## glassy As55Se24Ge12Te9
ML-r²SCAN+D3 results
remark: a learned potential made the glass
estimated band gap E_g excluding band-tail states: 1.33 eV

## amorphous As22Si12Se53Te13
ML-r²SCAN+D3 results
remark: a learned potential made the glass
estimated band gap E_g excluding band-tail states: 1.67 eV

## amorphous La54As46 oxynitride with 40% N
ML-r2SCAN meta-GGA results
remark: a learned potential made the glass
estimated band gap E_g including band-tail states: 2.67 eV

## glassy Si0.71Sc0.19Al0.1OxNy (N/(N+O) = 0.21)
ML-HSE06 hybrid DFT results
remark: a learned potential made the glass
estimated band gap E_g including band-tail states: 4.52 eV

## amorphous Si86Ti14 oxynitride with 36% N
ML-r2SCAN meta-GGA results
remark: a learned potential made the glass
estimated band gap E_g including band-tail states: 1.95 eV

## amorphous Al76Si20La4 oxide
ML-r2SCAN meta-GGA results
remark: a learned potential made the glass
estimated band gap E_g including band-tail states: 4.22 eV

## glassy Al0.61Ta0.39OxNy (N/(N+O) = 0.09)
ML-HSE06 hybrid DFT results
remark: a learned potential made the glass
estimated band gap E_g including band-tail states: 4.27 eV

## glassy Al2O3-SiO2-Ta2O5-La2O3 (22 mol% Al2O3, 19.7 mol% Ta2O5 and 15.7 mol% La2O3, balance SiO2)
ML-r2SCAN meta-GGA results
remark: a learned potential made the glass
estimated band gap E_g including band-tail states: 4.07 eV

## amorphous Ge94La6 oxide
ML-r2SCAN meta-GGA results
remark: a learned potential made the glass
estimated band gap E_g including band-tail states: 3.67 eV

## glassy Se74Ge21Si5
ML-HSE06 hybrid DFT results
remark: a learned potential made the glass
estimated band gap E_g excluding band-tail states: 2.43 eV

## amorphous Ga76Al24 oxynitride with 23% N
ML-r2SCAN meta-GGA results
remark: a learned potential made the glass
estimated band gap E_g including band-tail states: 2.60 eV

## amorphous As34Se41S25
ML-HSE06 hybrid DFT results
remark: a learned potential made the glass
estimated band gap E_g excluding band-tail states: 2.35 eV